Estimated by a model fitted to DFT

ML-predicted r2SCAN+rVV10 gives a Cu₃Au(111) coating on ScB₂(101̄1) (aluminium diboride type) (remark: this method has passed no lab check, and failed one on pairs that react) an interfacial cleavage energy of 2.9 J m⁻². ML-predicted r2SCAN+rVV10 gives P6/mmm LaCu2(0001) on R-3m Ti5Al2C3(0001) a work of separation (WoS) of 3.8 J m⁻². ML-predicted r2SCAN+rVV10 gives Pd(100) (Fm3̄m) with a TiB₂(101̄2) (P6/mmm) overlayer a work of separation (WoS) of 4.7 J m⁻². ML-predicted r2SCAN+rVV10 gives Fd-3m ZrW2(111) on Im-3m Nb(111) a work of separation (WoS) of 5.5 J m⁻². ML-predicted r2SCAN+rVV10 predicts that PrHg(110) (Pm3̄m) with a Ru₅Si₃(010) (Pbam) overlayer has a work of separation (WoS) of 3.6 J m⁻². ML-predicted r2SCAN+rVV10 predicts that LaZn₅(101̄0) (P6/mmm) with a LaH₂(111) (Fm3̄m) overlayer has a work of separation (WoS) of 1.6 J m⁻². ML-predicted r2SCAN+rVV10 predicts that R-3m B13C2(01-15) on P212121 BaSiO3(001) (remark: this method failed a lab check: work of separation) has a work of separation (WoS) of 1.2 J m⁻². ML-predicted r2SCAN+rVV10 gives NiSi₂(111) (Fm3̄m) with a PdSb₂(100) (Pa3̄) overlayer a work of separation (WoS) of 1.3 J m⁻².